Estimates, from a fitted model

# ML-estimated volume per atom [Å³/atom]; ML-estimated modulus of elasticity [GPa]
Cs$_2$CrC$_5$N$_6$O: 20.3 26.4
Rb$_2$HClO: 23.9 21.0
AgCa$_7$Ti$_3$O$_{12}$F$_3$: 12.96 125
Cd$_2$CO$_3$F$_2$: 12.10 72
FeMoBr$_6$: 27.7 23.5
Ba$_3$Ti$_3$O (Fd$\bar{3}$m): 30.4 37.4
Mn2AlS4N4: 18.71 50
RbGaI4: 43.9 13.3
Rb$_2$CuI$_2$Br$_2$: 37.1 14.9
InH$_6$S$_2$NO$_9$: 10.18 35.3
CaBePO$_4$I (P1): 15.43 75
NaTe$_{0.08}$S$_{1.92}$: 23.4 26.1
SrAl$_{0.5}$B$_{1.5}$H$_2$: 12.40 111
C1 Mn3 O11 Rb2 V2: 14.42 70
K$_3$Tb$_{10}$C$_4$Cl$_{21}$: 24.8 42.4
TbCa3(OH)6Cl3: 12.83 64
H$_{14}$Pb$_{21}$Br$_{16}$O$_{20}$: 20.0 28.5
BaP2NiO7: 12.75 94
Ni$_4$As$_2$H$_6$WO$_{15}$: 9.87 109
ZnPH5GeNO3: 11.21 42.5
SmAlPt: 20.1 94
BaSm0.97Ga0.03CuS3: 23.5 77
LuAgSe$_2$: 24.1 63
Li$_2$NiH$_2$Ge$_4$N$_4$O: 12.52 95
BaPH$_7$C$_3$NO$_5$: 10.47 29.5
Er$_4$Li$_5$Ge$_4$O$_{16}$F: 11.78 135
SiAg6WO8: 13.97 62
HoGa3Cl12: 29.4 14.8
NiLaSeO$_5$F: 12.74 115
CaSeSr: 31.8 51
Cl$_{18}$CsLuMn$_6$: 26.0 23.5
Cd$_3$SiWS$_2$O$_{12}$: 13.74 64